# Estimates from a network trained on simulations for materials that may not exist

Q: What does ML-r2SCAN+rVV10 with HSE06 band edges give for tetragonal BaCu2O2(001) with a half-Heusler NbFeSb(100) overlayer?
A: The conduction band offset ΔE_c (positive if lower in BaCu2O2) is -0.05 eV.

Task: estimate the ML-r2SCAN+U result for NaTiRuIrO6 [P21].
Answer: upper limit of the phonon spectrum 737 1/cm